Estimated by a model fitted to DFT

ML-HSE06 run on 4H-SiC (space group P63mc), first-neighbour pair formed by Bi at a site normally held by C and substitutional B on the Si site (remark: shallow levels aren't counted) finished: transition level above valence band (+1/0) = 0.76 eV
ML-estimated HSE06 run on α-Al2O3, Mo replacing an Al atom beside K substituting for Al finished: charge-conserving binding energy for K_Al(-2) + Mo_Al(0) → K_Al–Mo_Al(-2) = 0.31 eV